Surrogate-model predictions

surrogate r²SCAN+rVV10 gives MgGeN₂(010) grown on CaWO₄(001) a work of separation W_sep of 1.87 J/m2. surrogate r²SCAN+rVV10 gives NiSi₂(111) grown on K₃P(0001) (remark: this method failed a lab check: work of separation) a work of separation W_sep of 0.73 J/m2.